# Approximate values from a learned model for possibly hypothetical materials (not first-principles results)

ML-HSE06 + SOC run on Cd₀.₆₂₅Zn₀.₃₇₅S–AlAs heterointerface (substrate: Ge(110)) (remark: this method failed a lab check) finished: valence band offset ΔEv (positive if lower in AlAs) = -1.1 eV
ML-HSE06 + SOC run on Ga₀.₅₆₂₅In₀.₄₃₇₅As–Zn₀.₅₆₂₅Mg₀.₄₃₇₅S₀.₂₅Se₀.₇₅ heterointerface (substrate: In₀.₇₅Al₀.₂₅P(001)) (remark: this method failed a lab check) finished: valence band offset ΔEv (positive if lower in Zn₀.₅₆₂₅Mg₀.₄₃₇₅S₀.₂₅Se₀.₇₅) = 1.4 eV
ML-HSE06 + SOC run on Mg₀.₀₆₂₅Zn₀.₉₃₇₅Te–InP heterointerface (substrate: InP(110)) (remark: this method failed a lab check) finished: valence band offset ΔEv (positive if lower in InP) = 0.5 eV
ML-HSE06 + SOC run on GaAs/MgS0.5625Se0.4375 on GaAs(001) (remark: this method failed a lab check) finished: valence band offset ΔEv (positive if lower in MgS₀.₅₆₂₅Se₀.₄₃₇₅) = 2.1 eV
ML-HSE06 + SOC run on Ge0.875Sn0.125/Al0.5625Ga0.4375As0.6875Sb0.3125 on In0.35Ga0.65As(110) (remark: this method failed a lab check) finished: valence band offset ΔEv (positive if lower in Al₀.₅₆₂₅Ga₀.₄₃₇₅As₀.₆₈₇₅Sb₀.₃₁₂₅) = 0.7 eV
ML-HSE06 + SOC run on Ge₀.₇₅Si₀.₂₅–Ge₀.₄₃₇₅Si₀.₅₆₂₅ heterointerface (substrate: Si(001)) (remark: this method failed a lab check) finished: valence band offset ΔEv (positive if lower in Si₀.₅₆₂₅Ge₀.₄₃₇₅) = 0.3 eV
ML-HSE06 + SOC run on Ga₀.₄₃₇₅In₀.₅₆₂₅As–Ga₀.₈₁₂₅Al₀.₁₈₇₅As heterointerface (substrate: In₀.₇₅Al₀.₂₅As(001)) (remark: this method failed a lab check) finished: valence band offset ΔEv (positive if lower in Al₀.₁₈₇₅Ga₀.₈₁₂₅As) = -0.1 eV
ML-HSE06 + SOC run on Ga₀.₆₈₇₅Al₀.₃₁₂₅Sb–Al₀.₉₃₇₅Ga₀.₀₆₂₅As₀.₁₈₇₅Sb₀.₈₁₂₅ heterointerface (substrate: In₀.₂₅Ga₀.₇₅Sb(001)) (remark: this method failed a lab check) finished: valence band offset ΔEv (positive if lower in Al₀.₉₃₇₅Ga₀.₀₆₂₅As₀.₁₈₇₅Sb₀.₈₁₂₅) = 0.3 eV
ML-HSE06 + SOC run on Ga₀.₅Al₀.₅N–Ga₀.₈₁₂₅In₀.₁₈₇₅N heterointerface (substrate: Cd₀.₁₂₅Zn₀.₈₇₅O(10−10)) (remark: this method failed a lab check) finished: valence band offset ΔEv (positive if lower in In₀.₁₈₇₅Ga₀.₈₁₂₅N) = -0.3 eV
ML-HSE06 + SOC run on Ga₀.₇₅In₀.₂₅As–Ga₀.₃₇₅In₀.₆₂₅As heterointerface (substrate: Al₀.₆₂₅Ga₀.₃₇₅As(001)) (remark: this method failed a lab check) finished: valence band offset ΔEv (positive if lower in In₀.₆₂₅Ga₀.₃₇₅As) = -0.1 eV
ML-HSE06 + SOC run on Ga₀.₉₃₇₅In₀.₀₆₂₅As–Ga₀.₄₃₇₅Al₀.₅₆₂₅As heterointerface (substrate: InAs(001)) (remark: this method failed a lab check) finished: valence band offset ΔEv (positive if lower in Al₀.₅₆₂₅Ga₀.₄₃₇₅As) = 0.3 eV
ML-HSE06 + SOC run on In₀.₂₅Al₀.₇₅As₀.₃₇₅P₀.₆₂₅–ZnS₀.₆₈₇₅Se₀.₁₂₅Te₀.₁₈₇₅ heterointerface (substrate: In₀.₃₁₂₅Ga₀.₆₈₇₅As(110)) (remark: this method failed a lab check) finished: valence band offset ΔEv (positive if lower in ZnS₀.₆₈₇₅Se₀.₁₂₅Te₀.₁₈₇₅) = 0.2 eV